Estimates from a network trained on simulations for possibly hypothetical materials (not simulated directly)

Crystal & Symmetry & Case & Functional & Remark & Result \\
\hline
Ba$_{8}$Ti$_{4}$Sn$_{15}$Pb$_{3}$O$_{49}$ & P2$_{1}$/m & - & ML-HSEsol & - & estimated band gap E$_{g}$ 3.33 eV \\
Co$_{3}$Au$_{2}$P$_{2}$ (cobalt gold phosphide) & Pmmn & - & ML-r²SCAN+rVV10 & - & E$_{f}$ -0.24 eV/atom \\
BiSn5Se6 & R-3 & - & ML-r²SCAN+rVV10 & - & plasma energy 2.77 eV \\
Sb$_{2}$Se$_{3}$(100)/PbSe(100) heterojunction & - & - & ML-r²SCAN+rVV10 with HSE06 band edges & - & valence band offset ΔE$_{v}$ (positive if lower in PbSe) -1.05 eV \\
P4/mmm NbRu(111) on P21/c NdSe2(100) & - & - & ML-r²SCAN+rVV10 with HSE06 band edges & this method failed a lab check; 4f levels left out & n-type Schottky barrier height -0.16 eV \\
YCuZrS$_{4}$ (yttrium copper zirconium sulfide) & Imma & - & ML-r²SCAN & - & hole effective mass m$_{h}$* 0.72 m₀ \\
RuO$_{2}$(110)/ZnSb$_{2}$O$_{6}$(100) interface & - & - & ML-r²SCAN+rVV10 & this method failed a lab check & interface separation energy 1.71 J m⁻² \\
amorphous Hf56Ge24Ta12Zr8 oxide & - & - & ML-r²SCAN+rVV10 & a learned potential made the glass & formation energy -3.14 eV/atom \\
V$_{2}$Te$_{2}$O$_{9}$ & P2$_{1}$/c & H at an interstitial site & ML-DD-RSH-CAM & further charges may be stable & charge-state transition level (0/+) referenced to the VBM 1.72 eV \\
CaMg$_{2}$Sb$_{2}$(0001)/Ge(111) heterojunction, coincidence cell 3 & - & - & ML-r²SCAN+rVV10 with HSE06 band edges & - & valence band offset ΔE$_{v}$ (positive if lower in Ge) -0.33 eV \\
Al(100) on top of GaP(110) & - & - & ML-r²SCAN+rVV10 with HSE06 band edges & this method failed a lab check & n-type Schottky barrier height 1.14 eV \\
Y-Mg-Cu-Ni compound Y$_{11}$Mg$_{9}$Cu$_{2}$Ni$_{2}$ & Cmce & (1 1 2) surface plane & ML-r²SCAN & - & surface energy 1.08 J m⁻² \\